These calculated values have been blurred a little, so none is exact.

For the binding energy (positive if they attract) (between neutral defects) for Si on B's site next to interstitial H in cubic BAs (F-43m), the approximate HSE value is 1.58 eV.
Result for the niobium–vacancy complex (NbW–VW) in 2H-WSe$_2$, approximate HSE level, binding energy (positive if they attract) (between neutral defects): about 0.96 eV.
The approximate HSE number for the binding energy (positive if they attract) (between neutral defects) of the arsenic–tin complex (AsSi–SnGe) in zincblende Si$_{0.5}$Ge$_{0.5}$ (ordered alloy) (remark: As_Si–Sn_Ge(+1) can rearrange into a lower defect; Sn_Ge(0) can rearrange into a lower defect) is 0.20 eV.
As for Nb on Hf's site next to Si on Hf's site in monoclinic HfO2 (P21/c), the binding energy (positive if they attract) (between neutral defects) with approximate HSE comes out at -0.45 eV.
For C on Si's site next to interstitial O in zinc-blende SiGe (F-43m, an ordered alloy) (remark: C_Si–O_i(0) can rearrange into a lower defect; C_Si(0) can rearrange into a lower defect), we find the approximate HSE binding energy (positive if they attract) (between neutral defects) to be 0.36 eV.
The value we adopt for the approximate HSE binding energy (positive if they attract) (between neutral defects) of the fluorine–hydrogen complex (F$_\text{O}$–H$_\text{i}$) in MgO (Fm-3m) is about 3.99 eV.
Evaluating the binding energy (positive if they attract) (between neutral defects) for In on Cd's site next to Na on Cd's site in zinc-blende CdTe (F-43m) with approximate HSE gives about 1.70 eV.
This section concerns the aluminum–gallium complex (AlGe–GaGe) in diamond-cubic Ge (Fd-3m) (remark: Al_Ge–Ga_Ge(0) may not be converged), whose binding energy (positive if they attract) (between neutral defects) in approximate HSE is -0.2 eV.
For the binding energy (positive if they attract) (between neutral defects) for the nitrogen–silicon complex (NO–SiAl) in rhombohedral AlLaO$_3$ (R-3c), the approximate HSE value is 4.11 eV.
The table lists the approximate HSE binding energy (positive if they attract) (between neutral defects) for the lanthanum–vacancy complex (LaHf–VO) in ferroelectric orthorhombic HfO$_2$ as 3.96 eV.
